Surrogate-model predictions

crystal	theory	remark	work of separation [J/m²]
Cmcm ZrSi2(010) on I4/mmm Ba2ZnN2(001)	surrogate r2SCAN+rVV10	this method failed a lab check: work of separation	1.4
Ru(0001) on YB₆(111) (calcium hexaboride structure)	surrogate r2SCAN+rVV10	this method has passed no lab check, and failed one on pairs that react	3.5
Fm-3m Co2MnSi(111) on P4/nmm LaSF(001)	surrogate r2SCAN+rVV10	this method failed a lab check: work of separation	1.8
Pm-3m TmTl(110) on P4/mmm TaRu(110)	surrogate r2SCAN+rVV10	-	3.2
R-3m RbDyO2(10-14) on I-42d CuAlS2(110)	surrogate r2SCAN+rVV10	-	0.9
Pm-3m NbRh3(110) on Im-3m W(110)	surrogate r2SCAN+rVV10	-	5.4
FePd(101) covered by NbRu(111)	surrogate r2SCAN+rVV10	-	3.9
YbPd(111) covered by Li(110)	surrogate r2SCAN+rVV10	-	2